Estimated by a model fitted to DFT

Calculations on rhombohedral Bi₄Se₃(0001)/cubic Nb(110) with estimated r2SCAN+rVV10 yield a W_sep of 2.9 J m-2. Calculations on hexagonal MoP(101̄1)/hexagonal Nb₃S₄(112̄0) with estimated r2SCAN+rVV10 yield a W_sep of 2.2 J m-2. With estimated r2SCAN+rVV10, we obtain for hexagonal NbSe₂(0001)/hexagonal YSF(0001) (remark: this method failed a lab check: work of separation) a W_sep of 0.3 J m-2. Calculations on hexagonal Ru(101̄0)/cubic LaPd₃(100) with estimated r2SCAN+rVV10 yield a W_sep of 3.7 J m-2. With estimated r2SCAN+rVV10, we obtain for cubic NdB₆(111)/trigonal SiTe₂(0001) a W_sep of 0.6 J m-2. Calculations on rhombohedral Bi(011̄2)/tetragonal Ta₅Si₃(110) with estimated r2SCAN+rVV10 yield a W_sep of 2.5 J m-2. Calculations on Fm-3m NiSi2(111) on I4/mcm Ta2Si(112) with estimated r2SCAN+rVV10 yield a W_sep of 3.6 J m-2. Calculations on hexagonal C(0001)/hexagonal FeSn(202̄1) with estimated r2SCAN+rVV10 yield a W_sep of 0.1 J m-2. Calculations on orthorhombic FeP₂(010)/rhombohedral TeO₃(0001) with estimated r2SCAN+rVV10 yield a W_sep of 3.6 J m-2. With estimated r2SCAN+rVV10, we obtain for hexagonal TaGe₂(0001)/cubic Au(100) a W_sep of 2.5 J m-2. With estimated r2SCAN+rVV10, we obtain for hexagonal CuScO₂(112̄0)/rhombohedral SrCN₂(011̄2) a W_sep of 1.2 J m-2. With estimated r2SCAN+rVV10, we obtain for hexagonal La₁₀Si₈O₃(101̄0)/orthorhombic OsAs₂(010) (remark: this method failed a lab check: work of separation) a W_sep of 2 J m-2.